Surrogate-model predictions for materials that may not exist (not first-principles results).

We ran ML-r2SCAN + spin-orbit coupling on C13H17BiO3 (P-1) and found that its hole-band spin splitting is 0.00 meV.

We ran ML-r2SCAN + spin-orbit coupling on C12Cl14O6 (P21/c) and found that its hole-band spin splitting is 0.00 meV.

When Rb2BeTe2 (Ibam) is calculated with ML-r2SCAN + spin-orbit coupling, the hole-band spin splitting is 0.00 meV.

We ran ML-r2SCAN + spin-orbit coupling on Rb3Na3TiAsS7 (P-1) and found that its hole-band spin splitting is 0.00 meV.

When GaSnHgSCl8 (Cmm2) is calculated with ML-r2SCAN + spin-orbit coupling, the hole-band spin splitting is 0.90 meV.

We ran ML-r2SCAN + spin-orbit coupling on K2NaBCl6 (Fm-3m) and found that its hole-band spin splitting is 0.00 meV.

When CaAl4O7 (Pmn21) is calculated with ML-r2SCAN + spin-orbit coupling, the hole-band spin splitting is 0.01 meV.

We ran ML-r2SCAN + spin-orbit coupling on KTl3BrF3 (P21/m) and found that its hole-band spin splitting is 0.00 meV.

We ran ML-r2SCAN + spin-orbit coupling on Na2HfTeSe2 (Cmcm) and found that its hole-band spin splitting is 0.00 meV.

We ran ML-r2SCAN + spin-orbit coupling on GaCNbO6 (P42nm) and found that its hole-band spin splitting is 0.00 meV.

When Nd3Gd3S4Br10 (C2/m) is calculated with ML-r2SCAN + spin-orbit coupling, the hole-band spin splitting is 0.00 meV.

We ran ML-r2SCAN + spin-orbit coupling on CsSnSbTe3 (P21/m) and found that its hole-band spin splitting is 0.00 meV.

We ran ML-r2SCAN + spin-orbit coupling on Ac3CuGeSe7 (P63) and found that its hole-band spin splitting is 39.58 meV.

We ran ML-r2SCAN + spin-orbit coupling on CsZnBV2O8 (P-1) and found that its hole-band spin splitting is 0.00 meV.

We ran ML-r2SCAN + spin-orbit coupling on Al5As3Te3 (Pmm2) and found that its hole-band spin splitting is 0.11 meV.

When Bi2Se2ICl (P3m1) is calculated with ML-r2SCAN + spin-orbit coupling, the hole-band spin splitting is 86.21 meV.

When germanium monosulfide (P-3m1) is calculated with ML-r2SCAN + spin-orbit coupling, the hole-band spin splitting is 0.00 meV.

When Cs6ZnF8 (R-3) is calculated with ML-r2SCAN + spin-orbit coupling, the hole-band spin splitting is 0.00 meV.

We ran ML-r2SCAN + spin-orbit coupling on KAgS (P63mc) and found that its hole-band spin splitting is 0.00 meV.

When RbEuTiO4 (P4/nmm) is calculated with ML-r2SCAN + spin-orbit coupling, the hole-band spin splitting is 0.00 meV.

We ran ML-r2SCAN + spin-orbit coupling on Li2SrTiO4 (I-42m) and found that its hole-band spin splitting is 0.05 meV.

We ran ML-r2SCAN + spin-orbit coupling on GeMoS4 (Amm2) and found that its hole-band spin splitting is 0.23 meV.

We ran ML-r2SCAN + spin-orbit coupling on K2TiGe6O15 (P21) and found that its hole-band spin splitting is 0.03 meV.

When Ba2Cu2TeBrF2 (P4mm) is calculated with ML-r2SCAN + spin-orbit coupling, the hole-band spin splitting is 0.00 meV.

When Zn2TeO3 (P21/c) is calculated with ML-r2SCAN + spin-orbit coupling, the hole-band spin splitting is 0.00 meV.

We ran ML-r2SCAN + spin-orbit coupling on BaSiAs2 (C2/c) and found that its hole-band spin splitting is 0.00 meV.

When ordered Cs0.875Na0.125Si (Pa-3) is calculated with ML-r2SCAN + spin-orbit coupling, the hole-band spin splitting is 0.00 meV.

We ran ML-r2SCAN + spin-orbit coupling on C16H11BrCl2Ti2 (P-1) and found that its hole-band spin splitting is 0.00 meV.

When Rb2Na2TiS4 (P42/mcm) is calculated with ML-r2SCAN + spin-orbit coupling, the hole-band spin splitting is 0.00 meV.

We ran ML-r2SCAN + spin-orbit coupling on Ba5In12PbO25 (P1) and found that its hole-band spin splitting is 1.45 meV.

We ran ML-r2SCAN + spin-orbit coupling on C18H17BrO4 (P21) and found that its hole-band spin splitting is 0.01 meV.

When K2TlGdI6 (C2) is calculated with ML-r2SCAN + spin-orbit coupling, the hole-band spin splitting is 3.87 meV.